Compound & Symmetry & System & Functional & Remark & Transition level above valence band (0/-1) [eV] \\
\hline
zirconium silicate & I4$_{1}$/a & Al$_\text{Si}$ & ML-hybrid DFT (HSE06) & further charges may be stable & 0.65 \\
ZnWN$_{2}$ & P6$_{3}$/mmc & Dy$_\text{Zn}$ & ML-DD-RSH-CAM & further charges may be stable; 4f levels left out & 0.99 \\
HfSnS$_{3}$ & Pnma & In$_\text{Sn}$ & ML-r2SCAN+rVV10 with HSE06 band edges & further charges may be stable & 0.77 \\
Cu$_{2}$SiSe$_{3}$ & Cc & Al$_\text{Si}$ & ML-hybrid DFT (HSE06) & further charges may be stable & 0.06 \\
ScAlTe3 & Cc & Te on Sc's site & ML-hybrid DFT (HSE06) & further charges may be stable & 0.65 \\
Ga4GeSb2Te & I-42m & Al on Ge's site & ML-r2SCAN+rVV10 with HSE06 band edges & further charges may be stable & 0.00 \\
RbKPb$_{2}$F$_{6}$ & Amm2 & Rb$_\text{i}$ & ML-r2SCAN with HSE06 band edges & further charges may be stable & 3.94 \\
SiSe2 & P21/c & F on Se's site & ML-hybrid DFT (HSE06) & further charges may be stable & 2.04 \\
Cu$_{2}$InBSe$_{4}$ & I-4 & Co$_\text{In}$ & ML-r2SCAN with HSE06 band edges & further charges may be stable & 0.48 \\
Al$_{16}$InGaN$_{18}$ & P3m1 & Mg$_\text{Ga}$ & ML-hybrid DFT (HSE06) & further charges may be stable & 0.60 \\
NaPbB5O9 & P21/c & Bi on Pb's site & ML-hybrid DFT (HSE06) & further charges may be stable & 4.79 \\
BaHf(BO$_{3}$)$_{2}$ & R-3c & Be$_\text{B}$ & ML-r2SCAN with HSE06 band edges & further charges may be stable & 1.36 \\
LSO & C2/c & C$_\text{O}$ & ML-DD-RSH-CAM & further charges may be stable & 5.03 \\
chalcopyrite-ordered Ga$_{2}$SbAs & - & Ni$_\text{Ga}$ & ML-hybrid DFT (HSE06) & further charges may be stable & 0.03 \\
Ca$_{2}$TiO$_{4}$ & Pnma & N$_\text{O}$ & ML-hybrid DFT (HSE06) & further charges may be stable & 2.62 \\
magnesium oxide & - & F$_\text{O}$ & ML-hybrid DFT (HSE06) & further charges may be stable & 6.60 \\
yttrium carbodiimide & C2/m & Mg$_\text{Y}$ & ML-r2SCAN with HSE06 band edges & further charges may be stable & 0.95 \\
BaSrBiInO6 & P42/nnm & Sr on O's site & ML-hybrid DFT (HSE06) & further charges may be stable & 2.02 \\
Na$_{3}$AlP$_{2}$ & P-1 & Se$_\text{P}$ & ML-r2SCAN with HSE06 band edges & further charges may be stable & 1.88 \\
K$_{2}$GeSe$_{3}$ & P-1 & Sb$_\text{Ge}$ & ML-hybrid DFT (HSE06) & further charges may be stable & 1.56 \\
Cd$_{2}$GeSiAs$_{4}$ & I-4 & Li$_\text{Cd}$ & ML-r2SCAN+rVV10 with HSE06 band edges & further charges may be stable & 0.01 \\
Bi$_{2}$OSe$_{2}$ & P4/nmm & Se$_\text{Bi}$ & ML-hybrid DFT (HSE06) & further charges may be stable & 0.72 \\
TlPt$_{2}$Se$_{3}$ & P-3m1 & Cl$_\text{Se}$ & ML-r2SCAN with HSE06 band edges & further charges may be stable & 0.93 \\
zinc metatitanate & R3c & H$_\text{i}$ & ML-hybrid DFT (HSE06) & further charges may be stable & 4.29 \\
Pr$_{2}$(HPO$_{3}$)$_{3}$·H$_{2}$O & P2$_{1}$/c & N$_\text{O}$ & ML-hybrid DFT (HSE06) & further charges may be stable; 4f levels left out & 3.33 \\
Sr$_{4}$Bi$_{2}$O & P2$_{1}$/c & Pb$_\text{Bi}$ & ML-r2SCAN with HSE06 band edges & further charges may be stable & 0.29 \\
K$_{3}$Al$_{2}$As$_{3}$ & P2$_{1}$/m & Mg$_\text{Al}$ & ML-r2SCAN+rVV10 with HSE06 band edges & further charges may be stable & 0.32 \\
CsAs2Se3 & Pnma & N on Se's site & ML-r2SCAN+rVV10 with HSE06 band edges & further charges may be stable & 0.63 \\
Ba(ScF$_{4}$)$_{2}$ & C2/m & F$_\text{i}$ & ML-r2SCAN with HSE06 band edges & further charges may be stable & 2.42 \\
cubic TaBaF7 & Pa-3 & O substituting for F (OF) & ML-hybrid DFT (HSE06) & further charges may be stable & 3.86 \\
copper zinc germanium sulfide & I-4 & Li$_\text{Zn}$ & ML-hybrid DFT (HSE06) & further charges may be stable & 0.09 \\
BaY2SiO3N2 & I4cm & O vacancy & ML-DD-RSH-CAM & further charges may be stable & 4.11 \\